Values estimated by a neural network for real and hypothetical materials (not simulated directly).

With ML-DFT (r2SCAN), we obtain for the (10-10) surface of NiMg3 (P63/mmc) an E_vac − EF of 3.54 eV.

Calculations on MgNi2RuRhO8 (No. 141) (at 300 K) with ML-DFT (r2SCAN) yield a lattice contribution to thermal conductivity in the isotopically pure limit of 10.9 W/m-K.

Calculations on the Bi (01-12)–1L-MoTe2 interface with ML-r2SCAN+rVV10 with HSE06 band edges (remark: this method failed a lab check) yield a Schottky barrier Φn of 0.51 eV.

Calculations on bilayer WCu2Se4 with ML-r2SCAN+rVV10 (remark: this method failed a lab check) yield a work of separation W_sep of 0.311 J/m2.

With an ML model of a dielectric-dependent hybrid with spin–orbit coupling, we obtain for the junction between BaHfxGe1−xO3 (x = 0.5) and AgNbO3 on a (001) SrTiO3 substrate (remark: this method failed a lab check) a conduction band discontinuity ΔEc (positive if higher in AgNbO3) of -3.27 eV.

Calculations on TiAl2 on AlN(0001) with ML-r2SCAN with HSE06 band edges (remark: this method failed a lab check) yield a Schottky barrier Φn of 2.83 eV.

Calculations on Be5Sb2Te4 (013) (No. 62) with ML-r2SCAN+rVV10 yield a VBM depth below vacuum of 5.04 eV.

Calculations on a-Si0.66Sc0.34O1.35N0.32 with an ML model of a learned potential yield a mass density ρm of 2.86 g cm⁻³.

With ML-r2SCAN+rVV10, we obtain for the Ru (0001)–1L-WS2 interface an unrelaxed work of separation W_sep of 1.48 J/m2.

Calculations on the Bi/BP (001) contact with ML-DFT (r2SCAN) yield a specific interface energy γi of 1.04 J/m2.

Calculations on a-Si0.61Sr0.35Ti0.04O1.08N0.38 with ML-DFT (r2SCAN) (remark: a learned potential made the glass) yield an estimated band gap including tail states of 2.74 eV.

With ML-DFT (r2SCAN), we obtain for Li3SbO3 (110) (No. 217) (from the bulk band edges) a VBM depth below vacuum of 5.42 eV.